Properties predicted by machine learning (not calculations):

Calculations on tetragonal SiAg₂P₂ (I4/mmm) with ML-r2SCAN yield an intrinsic resistivity at 300 K of 35.2 micro-ohm cm.

With ML-r2SCAN, we obtain for hexagonal RhC₆ (P6/mmm) an intrinsic resistivity at 300 K of 8.7 micro-ohm cm.

Calculations on orthorhombic Y₂HfN₃ (Immm) with ML-r2SCAN yield an intrinsic resistivity at 300 K of 15.7 micro-ohm cm.

Calculations on monoclinic Y₂CrNi₁₀B₄W₃ (P2₁/m) with ML-PBEsol yield an intrinsic resistivity at 300 K of 84 micro-ohm cm.

With ML-r2SCAN, we obtain for hexagonal Ti₂AlC (P6₃/mmc) an intrinsic resistivity at 300 K of 11.7 micro-ohm cm.

With ML-r2SCAN, we obtain for tetragonal DyCuMgSn₂ (I4̄m2) an intrinsic resistivity at 300 K of 32.9 micro-ohm cm.

With ML-r2SCAN, we obtain for hexagonal SrAl₂ (P6₃/mmc) an intrinsic resistivity at 300 K of 28.5 micro-ohm cm.

With ML-r2SCAN, we obtain for tetragonal Pa₆Ti₂Sn₃N₉ (P4/mmm) an intrinsic resistivity at 300 K of 51 micro-ohm cm.

Calculations on cubic MnFePtAl (F4̄3m) with ML-PBEsol + SOC yield an intrinsic resistivity at 300 K of 44.6 micro-ohm cm.

With ML-r2SCAN, we obtain for cubic TiZn₃ (Pm3̄m) an intrinsic resistivity at 300 K of 23.0 micro-ohm cm.

With ML-r2SCAN, we obtain for trigonal Y₂Ga₃As₄Ru₇ (P3m1) an intrinsic resistivity at 300 K of 78 micro-ohm cm.

With ML-r2SCAN, we obtain for monoclinic CuPdSe (C2/m) an intrinsic resistivity at 300 K of 51 micro-ohm cm.

With ML-r2SCAN, we obtain for cubic AsAl₂ (Fd3̄m) an intrinsic resistivity at 300 K of 16.6 micro-ohm cm.

Calculations on trigonal Ba₄CaLa₃Ga₁₆ (P3̄m1) with ML-PBEsol yield an intrinsic resistivity at 300 K of 86 micro-ohm cm.

Calculations on trigonal Gd₃N₂ (P3̄m1) with ML-r2SCAN yield an intrinsic resistivity at 300 K of 37.5 micro-ohm cm.

With ML-PBEsol + SOC, we obtain for hexagonal Ti₂Fe₃P (P6₃/mmc) an intrinsic resistivity at 300 K of 54 micro-ohm cm.

With ML-r2SCAN, we obtain for monoclinic Nb₈GaC₄ (C2/m) an intrinsic resistivity at 300 K of 80 micro-ohm cm.

Calculations on BaAuSn3 (I4mm) with ML-PBEsol + SOC yield an intrinsic resistivity at 300 K of 21.2 micro-ohm cm.

Calculations on orthorhombic Sr₂PtB₁₀ (Pbam) with ML-r2SCAN yield an intrinsic resistivity at 300 K of 33.2 micro-ohm cm.

Calculations on Lu2BC2 (I4/mmm) with ML-r2SCAN yield an intrinsic resistivity at 300 K of 21.7 micro-ohm cm.

Calculations on hexagonal La₂Zn₄CoSi₃Ge₈ (P6̄m2) with ML-r2SCAN yield an intrinsic resistivity at 300 K of 43.9 micro-ohm cm.

Calculations on hexagonal VBeCu (P6₃/mmc) with ML-PBEsol yield an intrinsic resistivity at 300 K of 30.8 micro-ohm cm.

With ML-r2SCAN, we obtain for cubic SbSi₂ (Fm3̄m) an intrinsic resistivity at 300 K of 16.4 micro-ohm cm.

Calculations on rhombohedral Eu₉AlFe₆SiGe₁₅ (R3m) with ML-r2SCAN yield an intrinsic resistivity at 300 K of 125 micro-ohm cm.

With ML-r2SCAN, we obtain for orthorhombic Ga₆Ni₂BIr₆Au₂ (Cmcm) an intrinsic resistivity at 300 K of 24.1 micro-ohm cm.

With ML-r2SCAN, we obtain for rhombohedral SrCa₂N (R3̄m) an intrinsic resistivity at 300 K of 14.4 micro-ohm cm.

With ML-r2SCAN, we obtain for tetragonal La₂Sc₃Ta₁₂Nb₁₈Mo₂₅ (P4/mmm) an intrinsic resistivity at 300 K of 27.7 micro-ohm cm.

With ML-r2SCAN, we obtain for tetragonal LaPdP₃ (I4mm) an intrinsic resistivity at 300 K of 35.3 micro-ohm cm.

Calculations on orthorhombic CaRh₃Si₂ (Imma) with ML-r2SCAN yield an intrinsic resistivity at 300 K of 16.1 micro-ohm cm.

With ML-PBEsol, we obtain for tetragonal TiRh₅Zn₄ (I4/mmm) an intrinsic resistivity at 300 K of 8.4 micro-ohm cm.

With ML-PBEsol, we obtain for tetragonal Mn₅Nb₅Se₂O₂ (I4mm) an intrinsic resistivity at 300 K of 79 micro-ohm cm.

With ML-r2SCAN, we obtain for orthorhombic Sc₆InN₄ (Cmcm) an intrinsic resistivity at 300 K of 36.2 micro-ohm cm.